Formula, Theory, Remark, ρ [g/cm³]
SnInAlOx glass (Sn:In:Al = 46:44:10), ML-r²SCAN+rVV10, a learned potential made the glass, 6.47